ML estimates for real and hypothetical materials.

compound & space group & method & direct absorption at 589 nm [per μm] \\
\hline
Gd1 P2 Rb1 S6 & Cc, monoclinic & ML-r2SCAN shifted to the HSE06 gap & 0 \\
Ag1 Lu1 Pb1 S3 & Cmcm, orthorhombic & ML-r2SCAN shifted to the HSE06 gap + spin-orbit coupling & 0 \\